Surrogate-model predictions

MoO3 (100) [Pnma]/KAuO2 (010) [Pmmm] junction by surrogate r2SCAN+rVV10 → ideal work of separation 0.3 J/m2
Th3N4 (0001) [R-3m]/Li2Te (111) [Fm-3m] junction by surrogate r2SCAN+rVV10 → ideal work of separation 0.8 J/m2
Fm-3m CaS(100) on I-42d CdGeAs2(100) by surrogate r2SCAN+rVV10 → ideal work of separation 0.7 J/m2
MgMoO4 (110) [C2/m]/AgGaSe2 (110) [I-42d] junction by surrogate r2SCAN+rVV10 → ideal work of separation 0.4 J/m2
HfGeTe4 (010) [Cmc21]/Bi2GeO5 (100) [Cmc21] junction by surrogate r2SCAN+rVV10 → ideal work of separation 0.2 J/m2
Pm-3m TmTl(111) on R-3m RbDyO2(0001) by surrogate r2SCAN+rVV10 (remark: this method failed a lab check: work of separation) → ideal work of separation 0.4 J/m2
YPd3 (100) [Pm-3m]/ZrGe2 (001) [Cmcm] junction by surrogate r2SCAN+rVV10 → ideal work of separation 3.1 J/m2
P42/mnm V8N(110) on Pm-3m ThTe(100) by surrogate r2SCAN+rVV10 → ideal work of separation 3.3 J/m2
Fd-3m NdPt2(110) on P-421c Pd4Se(110) by surrogate r2SCAN+rVV10 → ideal work of separation 3.5 J/m2
R32 Ni3Se2(10-11) on Fd-3m LiGa(100) by surrogate r2SCAN+rVV10 → ideal work of separation 1.6 J/m2
V (100) [Im-3m]/HgIn (10-14) [R-3m] junction by surrogate r2SCAN+rVV10 → ideal work of separation 2.7 J/m2
Pnnm RuAs2(001) on P63mc AlN(0001)A by surrogate r2SCAN+rVV10 → ideal work of separation 2.4 J/m2